formula; symmetry; method; E_surf [J/m^2]
Sr3AsO (130) surface; Cmce, No. 64; ML-r2SCAN; 0.4
MnRhAs2 (100) surface; P2_1/m, No. 11; ML-r2SCAN; 0.9